Rough figures, taken from calculations and perturbed at random

approximate HSE06 run on m-hafnium dioxide, complex of interstitial copper and a barium-on-hafnium substitution (remark: the host may rearrange around Ba_Hf(0)) finished: binding energy (positive if they attract) (between neutral defects) = 5.51 eV
approximate HSE06 run on quartz (silicon(IV) oxide) (space group P3221), complex of interstitial copper and a magnesium-on-silicon substitution (remark: Mg_Si–Cu_i(0) can rearrange into a lower defect; Mg_Si–Cu_i can rearrange into a lower defect; the host may rearrange around Mg_Si(0)) finished: binding energy (positive if they attract) (between neutral defects) = 8.41 eV
approximate HSE06 run on alpha-aluminium oxide (space group R-3c), complex of an oxygen-site vacancy and a germanium-on-aluminum substitution (remark: Ge_Al–v_O(-3) can rearrange into a lower defect; Ge_Al–v_O can rearrange into a lower defect) finished: transition level above valence band (-2/-3) = 7.02 eV
approximate HSE06 run on monoclinic ZrO2 (space group P21/c), La on Zr's site next to Ti on Zr's site finished: transition level above valence band (0/-1) = 0.58 eV